Q: What does ML-r²SCAN give for HfRhSi (Pnma)?
A: The average linear thermal expansivity at room temperature is 8 ppm/K.

Task: estimate the ML-r2SCAN with HSE06 band edges result for LaCu2 on an AlN(10-10) substrate (remark: this method failed a lab check).
Answer: Schottky barrier height for electrons 2.8 eV

Task: estimate the ML-r²SCAN result for a MnMgGa(10-12) slab (P63/mmc).
Answer: electron work function 4.0 eV

Q: What does an ML model of the study of a defect (r2SCAN, against HSE06's band edges) give for N_O in Ca4B6O13 (P63/m) (remark: further charges may be stable)?
A: The mid-gap defect formation energy in the most favourable chemical-potential limit is 2.0 eV.

Task: estimate the ML-r²SCAN result for glassy Si–Al–Ti–O (22.5 at.% Si, 7.3 at.% Al, 4.8 at.% Ti and 65.5 at.% O) (remark: a learned potential made the glass).
Answer: DC dielectric constant 5.4

Task: estimate the ML-r²SCAN result for the Cd–Te antisite pair in beta-Cd3TeO6 (charge: 0).
Answer: E_f (close antisite pair) 5.5 eV

Task: estimate the ML-HSE06 + spin-orbit coupling result for InAs0.5P0.3125Sb0.1875/InAs on InAs(001) (remark: this method failed a lab check).
Answer: CBO (second layer − the first layer) -0.2 eV

Q: What does ML-r2SCAN+rVV10 give for a FeB3O6(10-1) slab (C2)?
A: The γ_surf is 0.5 J m-2.